# A fitted model's guesses for known or invented materials (not simulated directly)

[ML-r2SCAN+rVV10] YCs₂O₂Cl₄ (C2/m): conduction-band effective mass = 20.2 m_0
[ML-r2SCAN+U, without spin-orbit coupling, over all directions] MgCl₂·12H₂O (P2₁/c): conduction-band effective mass = 0.50 m_0
[ML-r2SCAN] SnIn₄Mg (C2/c): estimated E_g = 0.00 eV
[ML-r2SCAN] Pd6RuAl2 (P-62m): estimated E_g = 0.00 eV
[ML-r2SCAN+rVV10] R-3m Bi2Se3(0001) on Pmmn CuTe(001) (remark: this method failed a lab check): separation work = 0.27 J m⁻²
[ML-r2SCAN with HSE06 band edges] Sc₄MnSe₇ (Cm), selenium-site vacancy, defect formation energy minimized over growth conditions (remark: further charges may be stable): defect formation energy E^f for a mid-gap Fermi level = 1.20 eV
[ML-r2SCAN] CrRbKO₄ (P2₁/m), neutral rubidium-site vacancy, μ_Rb at the Rb-rich limit: defect formation enthalpy ΔH_f = 5.85 eV
[ML-r2SCAN+U] Ni₃Re₂VP₆O₂₄ (R3): estimated E_g = 0.65 eV